A fitted model's guesses for materials that may not exist

Ca2CuGe in R3m, rhombohedral was studied in ML-r2SCAN+rVV10, where its total magnetic moment per atom equals 0.009 μ_B/atom.
Y2LuZr6Sb6 in P4/mbm, tetragonal was studied in ML-r2SCAN, where its T_Debye equals 290 K.
TaGa5Mo4 in P4/mmm was studied in ML-r2SCAN, where its unscreened Drude plasma energy equals 4.86 eV.
Within ML-r2SCAN, CuEu2(CN2)Br3 in P-1 is found to have a Js of 0.872 T.
Sr2Bi2SiO7 in P21, monoclinic was studied in ML-r2SCAN, where its largest squared electromechanical coupling coefficient for thickness vibration equals 2.05 %.
BiLa5Te4 in Immm, orthorhombic was studied in ML-r2SCAN+rVV10, where its smallest principal Drude plasma energy ħω_p equals 4.15 eV.
Within ML-r2SCAN with spin–orbit coupling, B24H20N4 in I-42m, tetragonal is found to have a spin-orbit-induced spin splitting in the conduction band of 0.0 meV.
La35Sc2In8Rh17 in I-4m2, tetragonal was studied in ML-r2SCAN, where its ρλ equals 40.4 ×10⁻¹⁶ Ω m².
BaBi2PbO6 in R3, rhombohedral was studied in ML-r2SCAN, where its zone-center wavenumber νLO of the highest longitudinal mode equals 572 cm-1.
Within ML-r2SCAN shifted to the HSE06 gap, RbH3 in R3m, rhombohedral is found to have an optical absorption coefficient for vertical transitions at a wavelength of 589 nm of 0.0 per μm.
Within ML-r2SCAN, CaYIrSi2 in P21/m, monoclinic is found to have a real dielectric function ε1(633 nm) of 2.5.
Within ML-r2SCAN, La2Cd17N3 in R-3m, rhombohedral is found to have an electronic density of states at the Fermi level N(EF) of 0.243 per eV per atom.
Within ML-r2SCAN, Sc3Ir2PdAg3 in P-62m, hexagonal is found to have a Young's modulus E of 122 GPa.
Sc4Fe7Sn in P-3m1, trigonal was studied in ML-r2SCAN, where its Young's modulus E equals 165 GPa.
Li2ZnCuBiO6 in P21/c, monoclinic was studied in ML-r2SCAN shifted to the HSE06 gap, where its refractive index at 589 nm equals 2.69.
A (10-10) slab of CaNi3 in P63/mmc, hexagonal was studied in ML-r2SCAN, where its mean in-plane tensile surface stress equals 1.47 N/m.
Rb2Mg2AlV3Cl18 in P-1 was studied in ML-r2SCAN+U+rVV10 shifted to the HSE06 gap, where its ideal solar cell efficiency for a 0.5 μm thick absorber with direct absorption only equals 4.1 %.
Within ML-r2SCAN, TiMo2C3 in Immm is found to have an ε2 at 3 eV excluding the intraband (Drude) term of 14.7.
Within ML-r2SCAN+rVV10, Ba2CaP2 in Ibam, orthorhombic is found to have a predicted rate of change of the minimum vertical gap with the natural logarithm of volume of 2.17 eV.
Within ML-r2SCAN with spin–orbit coupling, Ca2BiInO6 in P21/c, monoclinic is found to have a VB spin splitting of 0.00 meV.
Within ML-r2SCAN shifted to the HSE06 gap, Mg2AuI3O8 in P1 is found to have a long-wavelength Δn of 0.252.
Within ML-r2SCAN, VMoCrMn in F-43m, cubic is found to have an absolute spin polarisation at the Fermi level of 10.8 %.
Ag3Ni2Sn in Fd-3m was studied in ML-r2SCAN, where its S-wave velocity VS equals 1.93 km/s.
Within ML-r2SCAN, Ru5Al4Sn in P4/mmm, tetragonal is found to have a reflectance at the local minimum of the reflection spectrum of 25.3 %.